Estimates for ideal, clean interfaces

Within estimated r2SCAN+rVV10, hexagonal YSi2(10-11) on top of SrMg2As2(0001) (remark: this method failed a lab check: work of separation) is found to have a W_sep of 0.95 J m⁻².

Within estimated r2SCAN+rVV10, Th(111) on top of KLaO2(0001) (remark: this method failed a lab check: work of separation) is found to have a W_sep of 0.28 J m⁻².

Mg3Sb2(10-11) on top of NaBr(110) was studied in estimated r2SCAN+rVV10, where its W_sep equals 0.37 J m⁻².

Within estimated r2SCAN+rVV10, R-3m B13C2(01-12) on P63/mmc NiAs(10-11) is found to have a W_sep of 2.9 J m⁻².

Within estimated r2SCAN+rVV10, P63/mmc Pt2Si3(0001) on Fddd Ag2SO4(111) (remark: this method failed a lab check: work of separation) is found to have a W_sep of 1.46 J m⁻².

Within estimated r2SCAN+rVV10, P-6m2 WN(0001) on Fmmm Cs2P3(001) (remark: this method failed a lab check: work of separation) is found to have a W_sep of 1.01 J m⁻².

Within estimated r2SCAN+rVV10, Na(100) on top of ZrSiSe(001) is found to have a W_sep of 0.8 J m⁻².

Al(100) on top of KCuO2(010) was studied in estimated r2SCAN+rVV10 (remark: this method failed a lab check: work of separation), where its W_sep equals 0.27 J m⁻².

Within estimated r2SCAN+rVV10, WB(001) on top of ScRh3(100) is found to have a W_sep of 5.01 J m⁻².

Within estimated r2SCAN+rVV10, HoTl(100) on top of IrO2(100) is found to have a W_sep of 5.62 J m⁻².

Within estimated r2SCAN+rVV10, ScRh3(111) on top of ZrIr3(111) is found to have a W_sep of 5.25 J m⁻².

TbZn(111) on top of MoSe2(0001) was studied in estimated r2SCAN+rVV10 (remark: this method failed a lab check: work of separation), where its W_sep equals 1.63 J m⁻².

Cmcm NbB(010) on C2/m NbAs2(20-1) was studied in estimated r2SCAN+rVV10, where its W_sep equals 3.67 J m⁻².

Within estimated r2SCAN+rVV10, Na3P(0001) on top of CuPN2(100) is found to have a W_sep of 2.28 J m⁻².

In(110) on top of TiRu(110) was studied in estimated r2SCAN+rVV10, where its W_sep equals 2.62 J m⁻².

the In(101)/scheelite-structured CaMoO4(112) interface was studied in estimated r2SCAN+rVV10 (remark: this method failed a lab check: a work of adhesion's change between two substrates), where its W_sep equals 0.42 J m⁻².

Within estimated r2SCAN+rVV10, PdHg(101) on top of MoC(10-10) is found to have a W_sep of 2.59 J m⁻².

Ir4Si5(001) on top of Be2C(111) was studied in estimated r2SCAN+rVV10 (remark: this method failed a lab check: work of separation), where its W_sep equals 1.79 J m⁻².

LaCuOS(001) on top of CaTe(100) was studied in estimated r2SCAN+rVV10, where its W_sep equals 0.86 J m⁻².

Within estimated r2SCAN+rVV10, I4/m XeIF7(001) on Fm-3m Rb2PbCl6(100) is found to have a W_sep of 0.17 J m⁻².

Within estimated r2SCAN+rVV10, CaTi2O4(001) on top of TaS2(0001) is found to have a W_sep of 2.24 J m⁻².

HfIr3(111) on top of SrZnO2(001) was studied in estimated r2SCAN+rVV10 (remark: this method failed a lab check: work of separation), where its W_sep equals 2.21 J m⁻².

Within estimated r2SCAN+rVV10, BaSe3(100) on top of TeO3(0001) is found to have a W_sep of 1.83 J m⁻².

Pd7Se4(100) on top of ZnSiN2(010) was studied in estimated r2SCAN+rVV10 (remark: this method failed a lab check: work of separation), where its W_sep equals 1.67 J m⁻².

Within estimated r2SCAN+rVV10, Fm-3m GeTe(110) on I-4 ZnIn2Te4(001) is found to have a W_sep of 0.42 J m⁻².

Within estimated r2SCAN+rVV10, Ca3SnO(110) on top of cubic SrZrO3(110) is found to have a W_sep of 0.86 J m⁻².

NbAs2(001) on top of CuGaSe2(101) was studied in estimated r2SCAN+rVV10 (remark: this method failed a lab check: work of separation), where its W_sep equals 1.52 J m⁻².

Within estimated r2SCAN+rVV10, Ir2Si(100) on top of NbPd3(101) is found to have a W_sep of 5.63 J m⁻².

CaZrO3(100) on top of CdTe(110) was studied in estimated r2SCAN+rVV10, where its W_sep equals 0.51 J m⁻².

Within estimated r2SCAN+rVV10, Cmcm Gd3NbO7(100) on P21/m HfSe3(10-1) is found to have a W_sep of 0.9 J m⁻².

the Ca(001)/SiO2(110) (rutile type) interface was studied in estimated r2SCAN+rVV10 (remark: this method failed a lab check: a work of adhesion's change between two substrates), where its W_sep equals 1.37 J m⁻².

Within estimated r2SCAN+rVV10, FeAl6(001) on top of LuS(100) is found to have a W_sep of 1.57 J m⁻².